Ar(110) deposited on FeBO3(0001) by ML-r2SCAN+rVV10 with HSE06 band edges → valence-band offset (Ar minus FeBO3) -2.35 eV
Pd6ReRh2 (space group P42/mnm) by ML-HSEsol → predicted bandgap energy 0.00 eV